Estimated by a model fitted to DFT

ML-r²SCAN+rVV10 predicts that Pm-3m SrHg(100) on P4/nmm PaAs2(001) has a work of separation of 1.45 J/m².
ML-r²SCAN+rVV10 predicts that orthorhombic ScAlN<sub>2</sub> (100) [wurtzite (11-20)] with a cubic LaPd<sub>3</sub> (111) overlayer (remark: this method failed a lab check: work of separation) has a work of separation of 1.78 J/m².
ML-r²SCAN+rVV10 gives tetragonal LaOCl (001) with an orthorhombic PbZrO<sub>3</sub> (100) overlayer a work of separation of 0.61 J/m².
ML-r²SCAN+rVV10 predicts that P21/m In6S7(100) on Pnma NdGaO3(001) has a work of separation of 0.97 J/m².
ML-r²SCAN+rVV10 predicts that Na (110) in contact with TaN-terminated Ta<sub>2</sub>N (11−21) (remark: this method has passed no lab check, and failed one on pairs that react) has a work of separation of 1.2 J/m².
ML-r²SCAN+rVV10 predicts that Pmmn CuTe(001) on Fm-3m Al(111) has a work of separation of 0.43 J/m².
ML-r²SCAN+rVV10 gives F-43m InSb(100) on F-43m TbNiSb(110) a work of separation of 1.29 J/m².
ML-r²SCAN+rVV10 gives cubic MgAu (100) with a cubic Ni<sub>3</sub>Si (100) overlayer a work of separation of 3.11 J/m².
ML-r²SCAN+rVV10 predicts that tetragonal Cu<sub>2</sub>ZnSnS<sub>4</sub> (100) with a cubic Be<sub>2</sub>C (111) overlayer has a work of separation of 0.62 J/m².
ML-r²SCAN+rVV10 predicts that Tl (0001) in contact with Re-terminated ReB<sub>2</sub> (0001) (remark: this method has passed no lab check, and failed one on pairs that react) has a work of separation of 2.12 J/m².
ML-r²SCAN+rVV10 gives cubic Al (111) with a trigonal Co<sub>2</sub>AlSi<sub>2</sub> (0001) overlayer a work of separation of 2.14 J/m².
ML-r²SCAN+rVV10 predicts that HfO<sub>2</sub> (001) [Pbca] with a hexagonal GaN (10-10) overlayer has a work of separation of 1.72 J/m².
ML-r²SCAN+rVV10 gives rhombohedral NaInSe<sub>2</sub> (10-14) with a hexagonal Si<sub>3</sub>N<sub>4</sub> (10-10) overlayer a work of separation of 1.23 J/m².
ML-r²SCAN+rVV10 predicts that hexagonal CdSe (11-20) with a tetragonal Ba<sub>3</sub>SiO<sub>5</sub> (001) overlayer has a work of separation of 0.89 J/m².
ML-r²SCAN+rVV10 gives Hf (0001) in contact with Pd<sub>2</sub>Si (10−11) (remark: this method has passed no lab check, and failed one on pairs that react) a work of separation of 3.91 J/m².
ML-r²SCAN+rVV10 gives I4/mcm Hf2Ge(101) on P63mc AlN(10-10) (remark: this method failed a lab check: work of separation) a work of separation of 2.09 J/m².
ML-r²SCAN+rVV10 predicts that trigonal Ta<sub>2</sub>C (0001) with a tetragonal NbGa<sub>3</sub> (112) overlayer has a work of separation of 4.28 J/m².
ML-r²SCAN+rVV10 gives cubic CaS (100) with a tetragonal BaS<sub>3</sub> (101) overlayer a work of separation of 0.36 J/m².
ML-r²SCAN+rVV10 predicts that P21/c MoO2(100) on I4/m Nb5Te4(110) has a work of separation of 0.77 J/m².
ML-r²SCAN+rVV10 gives orthorhombic Ag<sub>2</sub>O<sub>3</sub> (010) with a cubic CaS (100) overlayer a work of separation of 1.85 J/m².
ML-r²SCAN+rVV10 predicts that orthorhombic Sr<sub>2</sub>PdO<sub>3</sub> (001) with a hexagonal MnTe (0001) overlayer has a work of separation of 0.41 J/m².
ML-r²SCAN+rVV10 predicts that rhombohedral KNdS<sub>2</sub> (10-14) with a cubic BaSnO<sub>3</sub> (110) overlayer has a work of separation of 1 J/m².
ML-r²SCAN+rVV10 gives monoclinic As<sub>2</sub>Te<sub>3</sub> (100) with a hexagonal YCu<sub>5</sub> (10-10) overlayer (remark: this method failed a lab check: work of separation) a work of separation of 1.95 J/m².
ML-r²SCAN+rVV10 predicts that cubic ThRh<sub>3</sub> (100) with a cubic CoGa (110) overlayer has a work of separation of 4.07 J/m².